Machine-learning estimates, not calculations

Ti(10-11)/Pd<sub>4</sub>Se(110) interface
functional: estimated r2SCAN+rVV10
ideal work of separation (W<sub>sep</sub>): 5.2 J m-2

Pm-3m BaZrO3(110) on Pm-3m BaSnO3(100)
functional: estimated r2SCAN+rVV10
ideal work of separation (W<sub>sep</sub>): 1.6 J m-2

body-centered cubic W(110)/WSe<sub>2</sub>(0001) interface
functional: estimated r2SCAN+rVV10
remark: this method failed a lab check: work of separation
ideal work of separation (W<sub>sep</sub>): 1.2 J m-2

TiSb<sub>2</sub>(110)/Mo<sub>3</sub>Si(100) interface
functional: estimated r2SCAN+rVV10
ideal work of separation (W<sub>sep</sub>): 3.1 J m-2

Fe<sub>3</sub>Al<sub>2</sub>Si<sub>4</sub>(001)/SnS(100) interface
functional: estimated r2SCAN+rVV10
remark: this method failed a lab check: work of separation
ideal work of separation (W<sub>sep</sub>): 1.4 J m-2

TlBiS<sub>2</sub>(0001)/Y<sub>2</sub>Ge<sub>2</sub>O<sub>7</sub>(100) interface
functional: estimated r2SCAN+rVV10
ideal work of separation (W<sub>sep</sub>): 0.5 J m-2

Zn(0001)/TiB(101) interface
functional: estimated r2SCAN+rVV10
ideal work of separation (W<sub>sep</sub>): 3.2 J m-2

AcH<sub>2</sub>(110)/monoclinic Ga<sub>2</sub>O<sub>3</sub>(100) interface
functional: estimated r2SCAN+rVV10
remark: this method failed a lab check: work of separation
ideal work of separation (W<sub>sep</sub>): 1.2 J m-2

Pt3Sn(111) on Ti-ended Ti2AlC(0001) (211 MAX structure)
functional: estimated r2SCAN+rVV10
remark: this method has passed no lab check, and failed one on pairs that react
separation work: 5 J m-2

F-43m CdS(110) on P-62m SrP(10-10)
functional: estimated r2SCAN+rVV10
ideal work of separation (W<sub>sep</sub>): 1 J m-2

ZrNi<sub>3</sub>(10-10)/Sn(100) interface
functional: estimated r2SCAN+rVV10
ideal work of separation (W<sub>sep</sub>): 2.9 J m-2

I4/mcm Ir3Si(101) on Pn-3m SiC2N4(111)
functional: estimated r2SCAN+rVV10
remark: this method failed a lab check: work of separation
ideal work of separation (W<sub>sep</sub>): 1.4 J m-2

I41/amd WB(001) on P4/nmm BaHI(001)
functional: estimated r2SCAN+rVV10
remark: this method failed a lab check: work of separation
ideal work of separation (W<sub>sep</sub>): 0.3 J m-2

Hf(10-10)/NbBO<sub>4</sub>(110) interface
functional: estimated r2SCAN+rVV10
remark: this method failed a lab check: work of separation
ideal work of separation (W<sub>sep</sub>): 3.2 J m-2

NiS(11-20)/Pd<sub>4</sub>Se(100) interface
functional: estimated r2SCAN+rVV10
ideal work of separation (W<sub>sep</sub>): 2.2 J m-2

TmAu(110)/TiAl<sub>3</sub>(101) interface
functional: estimated r2SCAN+rVV10
ideal work of separation (W<sub>sep</sub>): 2.6 J m-2

I-42d CuBS2(103) on R-3c CaCO3(0001)
functional: estimated r2SCAN+rVV10
ideal work of separation (W<sub>sep</sub>): 0.8 J m-2

V<sub>8</sub>N(110)/V(100) interface
functional: estimated r2SCAN+rVV10
ideal work of separation (W<sub>sep</sub>): 5.3 J m-2

P6/mmm YSi2(10-10) on R-3m RbLaS2(10-14)
functional: estimated r2SCAN+rVV10
remark: this method failed a lab check: work of separation
ideal work of separation (W<sub>sep</sub>): 0.7 J m-2

NaF(100)/Li<sub>2</sub>O(111) interface
functional: estimated r2SCAN+rVV10
ideal work of separation (W<sub>sep</sub>): 0.3 J m-2

Fddd TiGe2(111) on R-3m NaRhO2(10-14)
functional: estimated r2SCAN+rVV10
remark: this method failed a lab check: work of separation
ideal work of separation (W<sub>sep</sub>): 1.6 J m-2

Ti<sub>3</sub>AlC(110)/RuSb<sub>2</sub>(010) interface
functional: estimated r2SCAN+rVV10
remark: this method failed a lab check: work of separation
ideal work of separation (W<sub>sep</sub>): 3 J m-2

P63/mmc Cd(10-10) on Fm-3m K2Te(111)
functional: estimated r2SCAN+rVV10
remark: this method failed a lab check: work of separation
ideal work of separation (W<sub>sep</sub>): 0.4 J m-2

P63/mmc Ru(0001) on P63/mmc Ti2AlC(0001)
functional: estimated r2SCAN+rVV10
ideal work of separation (W<sub>sep</sub>): 5.6 J m-2